Approximate values from a learned model for materials that may not exist

[ML-r2SCAN] orthorhombic MoNb₅ [Cmmm]: modulus of rigidity (G) = 31.2 GPa
[ML-r²SCAN+rVV10 with HSE06 band edges] Fm-3m NaI(100) on R-3c GaBO3(10-11): E_v(film) - E_v(substrate) = 2.59 eV
[ML-r2SCAN] hexagonal RuYGe [P6̄2m]: r2SCAN plasma frequency = 2.70 eV
[ML-r2SCAN] tetragonal B₂₆GaP₂₇ [P4̄2m]: optical dielectric constant calculated with r2SCAN = 8.8
[ML-r²SCAN+rVV10 with HSE06 band edges] Si-terminated La₂SiO₅(010)/In(101) interface: electron Schottky barrier = 1.96 eV
[ML-r²SCAN+rVV10] monoclinic CdZn₂Te₃ [Cc], (010) facet: VBM depth below vacuum = 5.46 eV
[ML-r2SCAN] rhombohedral Si₁₃C₁₂N [R3]: predicted band gap = 0.00 eV
[ML-PBEsol] tetragonal AuPt [P4/mmm], (201) facet: workfunction = 5.50 eV
[ML-r2SCAN] tetragonal SnAu₂Ho₂ [P4₂/mnm], (001) facet: surface formation energy = 1.22 J/m2
[ML-HSE06] tetragonal Ca₈TeSe₃Cl₈ [I4/mmm]: predicted band gap = 3.62 eV
[ML-r²SCAN with HSE06 band edges] Sc5Si3 on Si(111), with segregated Pd (remark: this method failed a lab check): electron Schottky barrier = 0.26 eV
[ML-r²SCAN+rVV10] monoclinic Cd₂(CH₂O₂N)(BO₃) [P2₁], (011) facet: VBM depth below vacuum = 6.29 eV
[ML-r²SCAN+U] rhombohedral KMn₂P₃O₁₂ [R3̄]: E_f = -2.29 eV/atom
[ML-r2SCAN] amorphous Mg59B35Mo6 (remark: a learned potential made the glass; the modulus is about 15% above a fully relaxed glass's): Young modulus = 65 GPa
[ML-HSE06] Li7BiSe2 [C2/m], (11-2) surface, from the bulk band edges: VBM depth below vacuum = 3.80 eV
[ML-r²SCAN+rVV10] TiC(001)/Ir(111) interface (remark: this method failed a lab check): reversible work per unit area to separate the interface into two free surfaces = 3.60 J/m2